{"compound": "CsSbTe3", "space_group": "C2/m, #12", "method": "ML-r2SCAN+rVV10, quasi-harmonic to first order", "mean linear thermal expansion coefficient at 300 K from r2SCAN [ppm/°C]": 27.9}
{"compound": "Mo4N2Pd2Sn4Ti5", "space_group": "R-3, #148", "method": "ML-r2SCAN, quasi-harmonic to first order", "mean linear thermal expansion coefficient at 300 K from r2SCAN [ppm/°C]": 8.7}
{"compound": "Al3GaO10Si2", "space_group": "Pnnm, #58", "method": "ML-r2SCAN, quasi-harmonic to first order", "mean linear thermal expansion coefficient at 300 K from r2SCAN [ppm/°C]": 4.1}
{"compound": "CdTe", "space_group": "F-43m, #216", "method": "ML-r2SCAN+rVV10", "direction-averaged coefficient of linear thermal expansion (CLTE) at 300 K [ppm/°C]": 4.2}
{"compound": "Ir5Os4", "space_group": "I4/mmm, #139", "method": "ML-r2SCAN, quasi-harmonic to first order", "mean linear thermal expansion coefficient at 300 K from r2SCAN [ppm/°C]": 5.8}
{"compound": "NRhRu4V", "space_group": "P4/mmm, #123", "method": "ML-r2SCAN, quasi-harmonic to first order", "mean linear thermal expansion coefficient at 300 K from r2SCAN [ppm/°C]": 7.2}
{"compound": "Hf2KS4", "space_group": "Pmmn, #59", "method": "ML-r2SCAN+rVV10, quasi-harmonic to first order", "mean linear thermal expansion coefficient at 300 K from r2SCAN [ppm/°C]": 15.0}
{"compound": "H2K6La4Se9", "space_group": "P-1, #2", "method": "ML-r2SCAN, quasi-harmonic to first order", "mean linear thermal expansion coefficient at 300 K from r2SCAN [ppm/°C]": 20.3}